Machine-learning estimates, not calculations

CuAu3 (111) (Pm-3m) on top of BaSnO3 (100) (Pm-3m) | estimated r²SCAN+rVV10 (remark: this method failed a lab check: work of separation) | work of interfacial separation 1.28 J/m²
FePt (001) (P4/mmm) on top of PrOBr (001) (P4/nmm) | estimated r²SCAN+rVV10 (remark: this method failed a lab check: work of separation) | work of interfacial separation 0.71 J/m²